Surrogate-model predictions

| crystal | functional | remark | result |
|---|---|---|---|
| In₄Sn₃O₁₂(001) on top of AgBr(100) | surrogate r²SCAN+rVV10 | - | interface separation energy 0.73 J/m² |
| Ta₂B(001) on top of cubic C(100) | surrogate r²SCAN+rVV10 | this method failed a lab check: work of separation | interface separation energy 6.51 J/m² |
| NbIr₃(111) on top of hexagonal MoTe₂(0001) | surrogate r²SCAN+rVV10 | this method failed a lab check: work of separation | interface separation energy 1.46 J/m² |
| NaH(100) on top of tetragonal GeO₂(110) | surrogate r²SCAN+rVV10 | - | interface separation energy 0.6 J/m² |
| Ba₂In₂O₅(100) on top of InN(10-10) | surrogate r²SCAN+rVV10 | - | interface separation energy 2.42 J/m² |
| TaSb₂(001) on top of Hf₃Si₂(100) | surrogate r²SCAN+rVV10 | - | interface separation energy 3.53 J/m² |
| TaN(11-20) [P-62m] on top of BiOBr(001) | surrogate r²SCAN+rVV10 | this method failed a lab check: work of separation | interface separation energy 0.19 J/m² |
| cubic LaAlO₃(110) on top of BiO₂(100) | surrogate r²SCAN+rVV10 | - | interface separation energy 1.15 J/m² |
| A15 W(111) on top of Ni₂B(110) | surrogate r²SCAN+rVV10 | - | interface separation energy 6.12 J/m² |
| YPd₃(111) on top of SiO₂(101) [I-42d] | surrogate r²SCAN+rVV10 | this method failed a lab check: work of separation | interface separation energy 2.43 J/m² |
| PdGe(111) on top of SrPd₅(10-10) | surrogate r²SCAN+rVV10 | - | interface separation energy 3.49 J/m² |
| Li₃N(11-20) on top of Cu₂MgSiSe₄(010) | surrogate r²SCAN+rVV10 | - | interface separation energy 1.47 J/m² |
| Th(100) on top of CsCuO(100) | surrogate r²SCAN+rVV10 | this method failed a lab check: work of separation | interface separation energy 1.15 J/m² |
| LaCu₂(0001) on top of NbTe₂(20-1) | surrogate r²SCAN+rVV10 | - | interface separation energy 1.67 J/m² |
| F-43m InSb(100) on P-3m1 SrMg2Bi2(10-11) | surrogate r²SCAN+rVV10 | - | interface separation energy 0.6 J/m² |
| I41md TaP(103) on I4/mmm HfH2(112) | surrogate r²SCAN+rVV10 | - | interface separation energy 2.76 J/m² |
| Im-3m W(110) on Pm-3m FeNi3(100) | surrogate r²SCAN+rVV10 | - | interface separation energy 6.11 J/m² |
| TiIr₃(110) on top of Mo₂B(001) | surrogate r²SCAN+rVV10 | - | interface separation energy 5.83 J/m² |
| Ni₃C(10-14) on top of LaZn₅(11-21) | surrogate r²SCAN+rVV10 | - | interface separation energy 3.58 J/m² |
| A15 W(100) on top of tetragonal MoO₂(001) | surrogate r²SCAN+rVV10 | - | interface separation energy 4.58 J/m² |
| Pm-3m ScPd3(110) on P4/mmm NbRu(111) | surrogate r²SCAN+rVV10 | - | interface separation energy 4.63 J/m² |
| NbSe₂(0001) on top of W₅Si₃(110) | surrogate r²SCAN+rVV10 | - | interface separation energy 1.54 J/m² |
| hexagonal Co(0001) on top of Ta₂B(101) | surrogate r²SCAN+rVV10 | - | interface separation energy 4.28 J/m² |
| YSi(010) on top of NbAs(001) | surrogate r²SCAN+rVV10 | - | interface separation energy 2.63 J/m² |
| SrHg(111) on top of BaPd(010) | surrogate r²SCAN+rVV10 | - | interface separation energy 1.04 J/m² |
| AlF₃(10-14) on top of hexagonal CdS(11-20) | surrogate r²SCAN+rVV10 | - | interface separation energy 0.72 J/m² |
| ZnTe(110) on top of Ba₃In₂O₆(001) | surrogate r²SCAN+rVV10 | - | interface separation energy 0.55 J/m² |
| P-62m TaN(11-20) on P-3m1 SrMg2N2(10-11) | surrogate r²SCAN+rVV10 | this method failed a lab check: work of separation | interface separation energy 1.36 J/m² |
| Zr₅Si₃(0001) on top of AuZn(111) | surrogate r²SCAN+rVV10 | - | interface separation energy 3.68 J/m² |
| Rh(001) on a MoSi-terminated A15-type Mo₃Si(001) substrate | surrogate r²SCAN+rVV10 | this method has passed no lab check, and failed one on pairs that react | work of interfacial separation per unit area 5.08 J/m² |
| PrH₂(111) on top of RbDyO₂(10-14) | surrogate r²SCAN+rVV10 | this method failed a lab check: work of separation | interface separation energy 0.96 J/m² |
| Ti₂AlC(0001) on top of Bi₂S₃(100) | surrogate r²SCAN+rVV10 | this method failed a lab check: work of separation | interface separation energy 3.12 J/m² |